Output of a DFT surrogate for materials that may not exist.

When YAsSe₄ [P1̄, #2] (for T = 300 K) is calculated with ML-r2SCAN+rVV10, the isotopically pure lattice thermal conductivity is 1.36 W/(m K).
When IrSbS [Pbca] (temperature: 300) is calculated with ML-r2SCAN, the mean lattice thermal conductivity with one isotope of each element at 300 K by the Boltzmann equation in r2SCAN is 20.8 W/(m K).
We ran ML-r2SCAN+rVV10 on Ba₂Sn₃S₈ (barium tin sulfide) [C2/m, #12] (for T = 300 K) and found that its isotopically pure lattice thermal conductivity is 2.32 W/(m K).
When TlC₄O₂F₂ [P1̄, #2] (for T = 300 K) is calculated with ML-r2SCAN, the isotopically pure lattice thermal conductivity is 0.71 W/(m K).
When Co₂MnSe₄ (cobalt manganese selenide) [Fd3̄m, #227] (for T = 300 K) is calculated with ML-r2SCAN, the isotopically pure lattice thermal conductivity is 13.8 W/(m K).
We ran ML-r2SCAN on Zn₂SiSe₄ [Pnma, #62] (for T = 300 K) and found that its isotopically pure lattice thermal conductivity is 5.0 W/(m K).
When Na4MoO5 [I4] is calculated with ML-r2SCAN, the mean lattice thermal conductivity with one isotope of each element at 300 K by the Boltzmann equation in r2SCAN is 3.03 W/(m K).
When CrCa₂SbO₆ [P2₁/c, #14] (for T = 300 K) is calculated with ML-r2SCAN+U, the isotopically pure lattice thermal conductivity is 8.2 W/(m K).
We ran ML-r2SCAN on LaIn2GaN4 [I-42m] (temperature: 300) and found that its mean lattice thermal conductivity with one isotope of each element at 300 K by the Boltzmann equation in r2SCAN is 15.6 W/(m K).
We ran ML-r2SCAN on intermetallic Nb₂RuPtSn₂ [I4̄2d, #122] (for T = 300 K) and found that its isotopically pure lattice thermal conductivity is 12.1 W/(m K).
When RbSbP₂O₈ [P3̄, #147] (temperature: 300) is calculated with ML-r2SCAN, the mean lattice thermal conductivity with one isotope of each element at 300 K by the Boltzmann equation in r2SCAN is 2.15 W/(m K).
When Ag₃RuCl₆ (silver ruthenium chloride) [Pna2₁, #33] (for T = 300 K) is calculated with ML-r2SCAN+rVV10, the isotopically pure lattice thermal conductivity is 0.38 W/(m K).
When CsNa₆B₂O₆F [Pnma, #62] (for T = 300 K) is calculated with ML-r2SCAN, the isotopically pure lattice thermal conductivity is 1.15 W/(m K).
When technetium ditelluride [P1̄, #2] is calculated with ML-r2SCAN+rVV10, the mean lattice thermal conductivity with one isotope of each element at 300 K by the Boltzmann equation in r2SCAN is 13.2 W/(m K).
When K₂Cr₂PuS₆ (potassium chromium plutonium sulfide) [C2/m, #12] is calculated with ML-r2SCAN, the mean lattice thermal conductivity with one isotope of each element at 300 K by the Boltzmann equation in r2SCAN is 3.8 W/(m K).
We ran ML-r2SCAN+rVV10 on Sr₃SbP [P2₁/c, #14] (for T = 300 K) and found that its isotopically pure lattice thermal conductivity is 1.09 W/(m K).
We ran ML-r2SCAN+rVV10 on NdPS [Pnma] (temperature: 300) and found that its mean lattice thermal conductivity with one isotope of each element at 300 K by the Boltzmann equation in r2SCAN is 6.6 W/(m K).
When Ag₂HgIrF₈ (silver mercury iridium fluoride) [P2/m, #10] (for T = 300 K) is calculated with ML-r2SCAN, the isotopically pure lattice thermal conductivity is 0.98 W/(m K).
When ZrSn₃O₈ (zirconium tin oxide) [Pmmm, #47] (temperature: 300) is calculated with ML-r2SCAN, the mean lattice thermal conductivity with one isotope of each element at 300 K by the Boltzmann equation in r2SCAN is 34 W/(m K).
We ran ML-r2SCAN on Hg₂CdZn₄MgTe₈ [I4̄, #82] and found that its mean lattice thermal conductivity with one isotope of each element at 300 K by the Boltzmann equation in r2SCAN is 1.86 W/(m K).
When Mo₂CoInK₄CsF₁₆ [Imm2, #44] (for T = 300 K) is calculated with ML-r2SCAN+U, the isotopically pure lattice thermal conductivity is 0.77 W/(m K).
We ran ML-r2SCAN+rVV10 on Pb₂ZrS₄ (lead zirconium sulfide) [Pbam, #55] and found that its mean lattice thermal conductivity with one isotope of each element at 300 K by the Boltzmann equation in r2SCAN is 1.16 W/(m K).
We ran ML-r2SCAN on Y2V5As5O28 [Pnma] and found that its mean lattice thermal conductivity with one isotope of each element at 300 K by the Boltzmann equation in r2SCAN is 1.42 W/(m K).
We ran ML-r2SCAN+rVV10 on NaLi7Be4Ge4Te16 [Cmc21] and found that its mean lattice thermal conductivity with one isotope of each element at 300 K by the Boltzmann equation in r2SCAN is 1.24 W/(m K).
When VNaKSbN₄ [P2₁, #4] (temperature: 300) is calculated with ML-r2SCAN, the mean lattice thermal conductivity with one isotope of each element at 300 K by the Boltzmann equation in r2SCAN is 2.31 W/(m K).
We ran ML-r2SCAN+rVV10 on Ba₃Si₄Te [Pnma, #62] (for T = 300 K) and found that its isotopically pure lattice thermal conductivity is 0.86 W/(m K).
When CsAgUS₃ (cesium silver uranium sulfide) [Cmcm, #63] (temperature: 300) is calculated with ML-r2SCAN+rVV10, the mean lattice thermal conductivity with one isotope of each element at 300 K by the Boltzmann equation in r2SCAN is 2.19 W/(m K).
We ran ML-r2SCAN on Ni₃GaRhO₆ (nickel gallium rhodium oxide) [R3̄c, #167] (for T = 300 K) and found that its isotopically pure lattice thermal conductivity is 8.9 W/(m K).
We ran ML-r2SCAN+U on Gd₂MgCoO₆ (gadolinium magnesium cobalt oxide) [R3̄, #148] (for T = 300 K) and found that its isotopically pure lattice thermal conductivity is 3.00 W/(m K).
We ran ML-r2SCAN+rVV10 on MoGeTe3 [R-3] (at 300 K) and found that its isotopically pure lattice thermal conductivity is 10.4 W/(m K).
When GaAl₂As₃ (gallium aluminum arsenide) [Cc, #9] (for T = 300 K) is calculated with ML-r2SCAN, the isotopically pure lattice thermal conductivity is 40 W/(m K).
We ran ML-r2SCAN on strontium magnesium tungstate [Pbam, #55] (for T = 300 K) and found that its isotopically pure lattice thermal conductivity is 3.05 W/(m K).